Machine-learning estimates, not calculations

With estimated r2SCAN+rVV10, we obtain for a film of VTc(100) on 6H SiC(10-10) (remark: this method failed a lab check: work of separation) a W_sep of 5.33 J/m2. With estimated r2SCAN+rVV10, we obtain for a film of TiN(100) on RuAl(110) a W_sep of 2.77 J/m2. With estimated r2SCAN+rVV10, we obtain for a film of rhombohedral Ga2O3(01-12) on tetragonal HfO2(100) a W_sep of 2 J/m2. With estimated r2SCAN+rVV10, we obtain for Pbam Ti9Se2(100) on P-3m1 Pr2O2S(0001) (remark: this method failed a lab check: work of separation) a W_sep of 1.81 J/m2. With estimated r2SCAN+rVV10, we obtain for the Ta2Si(112)–K(110) interface (remark: this method has passed no lab check, and failed one on pairs that react) a W_sep of 1.1 J/m2. With estimated r2SCAN+rVV10, we obtain for a film of Ti9Se2(010) on PdGe(111) a W_sep of 2.34 J/m2. Calculations on a film of AlTi4N3(0001) on PdSb2(111) with estimated r2SCAN+rVV10 yield a W_sep of 3.4 J/m2. With estimated r2SCAN+rVV10, we obtain for a film of Ti2N(111) on PtGe(101) a W_sep of 3.77 J/m2.